Machine-learning estimates, not calculations

P63/mcm Sc5Si3 (0001)/P-3m1 BaMg2As2 (0001) junction
functional: ML-estimated r²SCAN+rVV10
remark: this method failed a lab check: work of separation
separation work: 2.3 J m⁻²

P4/mmm MnPt (110)/Pm-3m FeCo (110) junction
functional: ML-estimated r²SCAN+rVV10
separation work: 4.1 J m⁻²

I4/mmm Pt2Si (112)/I4/mmm Ba3In2O6 (001) junction
functional: ML-estimated r²SCAN+rVV10
remark: this method failed a lab check: work of separation
separation work: 1.4 J m⁻²

Im-3m Mo(110) on P-62m Pt2Ge(10-10)
functional: ML-estimated r²SCAN+rVV10
separation work: 4.3 J m⁻²

Pnma PdSi(101) on Pm-3m VRh3(100)
functional: ML-estimated r²SCAN+rVV10
separation work: 3.9 J m⁻²

P3121 IrGe4 (10-11)/P4/mmm PdHg (101) junction
functional: ML-estimated r²SCAN+rVV10
separation work: 1.9 J m⁻²

P42/mnm CrO2 (110)/P2/c InTaO4 (11-1) junction
functional: ML-estimated r²SCAN+rVV10
remark: this method failed a lab check: work of separation
separation work: 1 J m⁻²

P63/mmc MoS2 (0001)/R-3m KSmS2 (0001) junction
functional: ML-estimated r²SCAN+rVV10
separation work: 0.2 J m⁻²

P-6m2 InSe (0001)/P213 RuSi (100) junction
functional: ML-estimated r²SCAN+rVV10
separation work: 0.8 J m⁻²

Fm-3m YH2 (111)/P63/mmc Mg (10-10) junction
functional: ML-estimated r²SCAN+rVV10
separation work: 1.2 J m⁻²

film of Cu3Au (111) on anti-CdI2-structured Ta2C (01−11)
functional: ML-estimated r²SCAN+rVV10
remark: this method has passed no lab check, and failed one on pairs that react
ideal work of separation (W_sep): 3.1 J m⁻²

Fm-3m Cu (110)/I4/mmm TiAl3 (001) junction
functional: ML-estimated r²SCAN+rVV10
separation work: 3.3 J m⁻²

Fm-3m Cu (111)/P-3m1 Co2AlSi2 (01-11) junction
functional: ML-estimated r²SCAN+rVV10
separation work: 2.9 J m⁻²

Pm-3m BaSnO3 (110)/P21/c Ca3WO6 (001) junction
functional: ML-estimated r²SCAN+rVV10
separation work: 1.4 J m⁻²

P63/mmc Cr2AlC(10-10) on R3m NiS(11-20)
functional: ML-estimated r²SCAN+rVV10
separation work: 1.7 J m⁻²

P63/mmc Ti2GaN (0001)/Pm-3n W (111) junction
functional: ML-estimated r²SCAN+rVV10
separation work: 5 J m⁻²

P6/mmm VB2 (10-12)/R-3m CuCrO2 (1-102) junction
functional: ML-estimated r²SCAN+rVV10
remark: this method failed a lab check: work of separation
separation work: 3 J m⁻²

Cmcm ZrSi2(001) on I4/mmm In(110)
functional: ML-estimated r²SCAN+rVV10
separation work: 1.5 J m⁻²

Im-3 IrP3(110) on P4mm BaTiO3(110)
functional: ML-estimated r²SCAN+rVV10
separation work: 1.2 J m⁻²

Pnnm In4Se3 (100)/F-43m AlAs (100) junction
functional: ML-estimated r²SCAN+rVV10
separation work: 1.2 J m⁻²

P-3m1 Pr2O2Se (0001)/F-43m GaAs (111)A junction
functional: ML-estimated r²SCAN+rVV10
separation work: 1.3 J m⁻²

I4/mcm Hf2Ge(112) on Pnnm CrB4(001)
functional: ML-estimated r²SCAN+rVV10
separation work: 4.5 J m⁻²

Pm-3m KMnF3 (100)/Pbam Bi2Al4O9 (100) junction
functional: ML-estimated r²SCAN+rVV10
separation work: 0.4 J m⁻²

film of Zr (0001) on rutile-structured SnO2 (110)
functional: ML-estimated r²SCAN+rVV10
remark: this method failed a lab check: a work of adhesion's change between two substrates
ideal work of separation (W_sep): 4.6 J m⁻²